## gallium orthoborate (R-3c)
ML-DFT (r2SCAN) results
remark: without LO-TO splitting
highest Γ-point phonon frequency: 1271 cm^-1

## Ni6SiP (P4/mmm)
ML-DFT (r2SCAN) results
Drude plasma frequency: 3.0 eV

## aluminum orthotantalate (I41md), W substitutional on Ta (WTa)
ML-r2SCAN with HSE06 band edges results
remark: further charges may be stable
trap level Et − Ev (0/-1): 4.2 eV

## Zn16Mg15SrSb31Po (P1)
ML-HSEsol results
estimated band-gap energy: 0.0 eV

## monolayer arsenene/Pb (100)
ML-r2SCAN+rVV10 results
energy per unit area to separate the interface into unrelaxed slabs: 0.4 J/m2

## Cd2OSe (I-42d), C substitutional on O (CO)
ML-r2SCAN with HSE06 band edges results
remark: further charges may be stable
trap level Et − Ev (0/-1): 1.0 eV

## a-Fe0.75Ba0.17W0.08
ML-DFT (r2SCAN) results
remark: a learned potential made the glass
gravimetric density: 7.0 g/cm^3

## ZrCo contact to AlGaN2 (10-10)
ML-DFT (r2SCAN) results
γ_int: 0.2 J/m2

## CaPb3Br8 (R-3m)
ML-r2SCAN+rVV10 results
formation energy from the elements: -1.3 eV per atom

## Y3Sc3Fe8Cu8Sn7 (P-6m2), (10-10) surface
ML-DFT (r2SCAN) results
surface energy: 1.4 J/m2

## SrGaON (Pca21), missing Ga atom (VGa)
ML-hybrid DFT (HSE06) results
remark: further charges may be stable
trap level Et − Ev (+1/0): 1.6 eV

## ScVN (P4/nmm)
ML-DFT (r2SCAN) results
bulk resistivity at room temperature: 21 μΩ·cm

## Mn(C3H6O)2(SCN)2 (P-1)
ML-r2SCAN+rVV10 results
estimated band-gap energy: 2.0 eV

## amorphous Hf68C27Sc5 oxide
ML-r2SCAN+rVV10 results
remark: a learned potential made the glass
gravimetric density: 7.7 g/cm^3

## GaPSb (Sb fraction 0.8125)/InSb heterojunction, strained to GaSb (001)
ML-HSE06 + spin-orbit coupling results
remark: this method failed a lab check
Ec(InSb) - Ec(GaP0.1875Sb0.8125): 0.0 eV

## RaCrF4 (I4/mcm)
ML-r2SCAN+U and HSE06 results
electronic dielectric constant: 2.3